ML estimates for known or invented materials

According to ML-r2SCAN+rVV10 with HSE06 band edges, a Mo5Si3(110) [I4/mcm]/MgTa2O6(100) [P42/mnm] stack (remark: this method failed a lab check) has an electron barrier of 0.65 eV.
According to ML-r2SCAN+rVV10 with HSE06 band edges, a Ga(001) [Cmce]/ScAlO3(100) [Pnma] stack, lattice match 3 (remark: this method failed a lab check) has an electron barrier of 2.24 eV.
According to ML-r2SCAN+rVV10 with HSE06 band edges, Immm V3B4(001) on I41/a CaWO4(112), fit 3 (remark: this method failed a lab check) has an electron barrier of 0.86 eV.
At the ML-r2SCAN+rVV10 with HSE06 band edges level, I41/amd YSi2(001) on P63/mmc BN(0001), fit 2 (remark: this method failed a lab check) shows an electron barrier of 2.93 eV.